ML-DFT (r2SCAN) predicts that monoclinic Ti(SO₃)₂ (space group P2₁/c) has an E_coh with spin-orbit coupling of 5.0 eV atom⁻¹.
ML-r2SCAN shifted to the HSE06 gap gives tetragonal Bi₂CoO₄ (space group P4/ncc) a 589 nm absorption coefficient due to k-conserving transitions of 0 per μm.